Learned estimates of DFT results for materials that may not exist (not first-principles results)

With ML-r2SCAN+rVV10, we obtain for Rb2S(111) surface (No. 225) an E_vac − E_VBM of 3.02 eV. Calculations on a-TaSiTiLaOx (Ta:Si:Ti:La = 56:21:18:5) with ML-r²SCAN (remark: a learned potential made the glass) yield a static dielectric constant of 15.5. Calculations on Co3Se4 (No. 164) with ML-r²SCAN yield a predicted electronic band gap of 0.00 eV. Calculations on O16TeTi4W3 (No. 164) with ML-PBEsol+U (remark: without LO-TO splitting) yield a highest phonon wavenumber at q = 0 (without LO–TO splitting) of 924 cm-1. With ML-HSE, we obtain for At2Au6P12Sn10V (No. 25) a predicted electronic band gap of 0.00 eV. With ML-r2SCAN+rVV10 with HSE06 band edges, we obtain for L12 VRh3(110)/monoclinic YTaO4(010) (remark: this method failed a lab check) a barrier height ΦBn of 1.22 eV. Calculations on the orthorhombic SrZnO2(001)/NaKO(100) [I4/mmm] interface with ML-r2SCAN+rVV10 with HSE06 band edges yield a VBO (SrZnO2 − NaKO) of -0.86 eV. With ML-r2SCAN with HSE06 band edges, we obtain for the point defect Tb_Ba in BaO3Zr (No. 140) (growth conditions giving the lowest defect formation energy) (remark: further charges may be stable) a formation energy for EF in the middle of the band gap of -0.40 eV. With ML-r²SCAN, we obtain for LuRu on an a-HfO2 substrate (remark: a learned potential made the glass; this method failed a lab check) an effective work function (EWF) of 3.48 eV. With ML-r²SCAN, we obtain for SrHfIrO6 (P312) an average electron effective mass of 4.9 m₀. With ML-r²SCAN, we obtain for Bi3KMo6O24Rb2 (No. 15) an ion-clamped dielectric constant (r²SCAN) of 4.16. Calculations on O7Sb2Sr2 (No. 2) with ML-r2SCANh yield an electronic contribution to the dielectric constant of 3.28.